Estimates, from a fitted model

For each compound: ML-estimated heat of formation [eV/atom]; ML-estimated hardness [HV]; ML-estimated Debye temperature Θ_D [K]
Co11.4Mo1.6 = 0.00 440 475
MgPt = -0.80 340 297
Na3Si = -0.06 120 281
Pt0.66Ni0.34O2 = -0.66 1200 397
Al2Dy2O12Pr2S = -3.36 769 452
CrFe3H3In6O18 = -1.70 687 422
Ag3Se2 = -0.11 46 161
GeZr4 = -0.54 771 321
Cu(NaTe)2 = -0.67 100 179
disodium hexachlorostannate [No. 225] = -1.59 68 181
LuSn = -0.73 230 228
H5V3O10 [P-1] = -1.77 370 392
O4Sr3 = -2.72 460 379
rubidium hexachlorohafnate [No. 225] = -2.30 80 161
Ge3Hf = -0.43 440 356
Ag2Cl2HgI5Rb = -0.70 72 102